Compound  Space group  Theory  Remark  Result
Nb3Te/ZnSe(001)  -  ML-r2SCAN with HSE06 band edges  this method failed a lab check  Schottky barrier height for electrons 1.13 eV
β-Al0.75In0.5Ga0.75O3/β-(In0.25Ga0.75)2O3 heterostructure (substrate: β-Ga2O3(001))  -  an ML model of a dielectric-dependent hybrid+SOC  this method failed a lab check  conduction-band offset (second layer minus the first layer) -0.37 eV
a-Al-Zr-O (cation ratio Al:Zr = 88:12)  -  ML-r2SCAN+rVV10  a learned potential made the glass  tensile modulus 158 GPa
DySc2Bi  Cmcm  ML-r2SCAN  -  formation energy from the elements -0.56 eV atom⁻¹
amorphous zirconium hafnium lanthanum oxide (Zr0.43Hf0.33La0.24O1.88)  -  ML-r2SCAN+rVV10  a learned potential made the glass  formation energy -3.73 eV atom⁻¹
Mg0.375Cd0.125Zn0.5O/In0.3125Al0.1875Ga0.5N on GaN(0001)  -  ML-HSE06+SOC  this method failed a lab check  conduction-band offset (second layer minus the first layer) -0.42 eV
La2BiSbAu2  C2/c  ML-r2SCAN  -  ωp 0.98 eV
Cd4TeSe2S  P1  ML-r2SCAN+rVV10  -  formation energy from the elements -0.66 eV atom⁻¹